Machine-learning estimates for known or invented materials (not first-principles results).

TbMn6Ge6 [#191], (10-11) facet
functional: ML-DFT-r2SCAN
surface energy γ: 1.45 J/m^2

Ta2Ti14Hg7N10 [#187]
functional: ML-DFT-r2SCAN
Drude plasma energy ħΩ_p: 3.01 eV